Rough figures, taken from calculations and perturbed at random.

Applied to Sc5Si3(0001) [P6_3/mcm] on a K2PtCl4(100) [P4/mmm] substrate (remark: this method failed a lab check: a barrier's change between two metals on one substrate), approximate r²SCAN+rVV10 with HSE06 band edges gives the hole barrier as 2.5 eV.
Entry for a film of Lu3Si5 on Si(001), with segregated Ga (remark: this method failed its lab check): approximate r²SCAN with HSE06 band edges hole barrier = 1.00 eV.
What does approximate r²SCAN with HSE06 band edges give for the hole barrier of a film of WSi2 on InAlAs2(110) (remark: this method failed a lab check: a barrier's change between two contacts on one III–V crystal; this method failed a lab check: a barrier's change between two nitrides or other such compounds on Si or Ge)? 1.0 eV.
For MoN(10-11) [P6_3mc] on a ZnAs(001) [Pbca] substrate (remark: this method failed a lab check: a barrier's change between two metals on one substrate), the hole barrier at the approximate r²SCAN+rVV10 with HSE06 band edges level of theory is about 0.7 eV.
According to approximate r²SCAN with HSE06 band edges, the hole barrier for ScRh3 on Si(111) (remark: this method failed its lab check) equals 0.87 eV.
In the case of NbAs2(20-1) [C2/m] on a BiInO3(100) [Pna2_1] substrate (remark: this method failed a lab check: a barrier's change between two metals on one substrate), the hole barrier from approximate r²SCAN+rVV10 with HSE06 band edges is about 2.80 eV.
Evaluating the hole barrier for 1L ZrSe3 supported on TaN(100) (remark: the sheet didn't stay whole; this method failed a lab check: a barrier's change between two contacts, against spectra) with approximate r²SCAN+rVV10 with HSE06 band edges gives about 0.85 eV.
The approximate r²SCAN with HSE06 band edges hole barrier for the crystalline VWC2/HfO2 interface, with 7 O/nm² at the interface (remark: a learned potential made the glass; doubtful) is 3.2 eV.
Within approximate r²SCAN+rVV10 with HSE06 band edges, the hole barrier for LiTl(110) [Pm-3m] on a CeO2(111) [Fm-3m] substrate (remark: this method failed a lab check: a barrier's change between two metals on one substrate) comes to about 3.0 eV.
We report the approximate r²SCAN with HSE06 band edges hole barrier for a film of Ta2Si on Si(111), with segregated Er (remark: this method failed its lab check; 4f levels left out) as 0.46 eV.
As for In(101) [I4/mmm] on a GeSe(100) [Pnma] substrate (remark: this method failed a lab check: a barrier's change between two metals on one substrate), the hole barrier with approximate r²SCAN+rVV10 with HSE06 band edges comes out at 0.9 eV.
Result for Im-3m Li(100) on P42/mnm TiO2(100) (remark: this method failed a lab check: a barrier's change between two metals on one substrate), approximate r²SCAN+rVV10 with HSE06 band edges level, hole barrier: about 3.64 eV.
Note that the approximate r²SCAN with HSE06 band edges hole barrier for the AgMn/HfO2 interface (remark: a learned potential made the glass; doubtful) is 3.6 eV.
The approximate r²SCAN with HSE06 band edges hole barrier for the crystalline HfZrC2/HfSiO4 interface, with 7 O/nm² at the interface (remark: a learned potential made the glass; doubtful) is 4.44 eV.
What does approximate r²SCAN with HSE06 band edges give for the hole barrier of a film of Be on InGaP2(001) (remark: this method failed a lab check: a barrier's change between two contacts on one III–V crystal; this method failed a lab check: a barrier's change between two nitrides or other such compounds on Si or Ge)? about 1.2 eV.
